# ML estimates (not simulated directly)

[ML-r2SCAN shifted to the HSE06 gap] tetragonal VNiCu2S4 in P-42m: E_onset (direct absorption, α = 10/μm) = 1.87 eV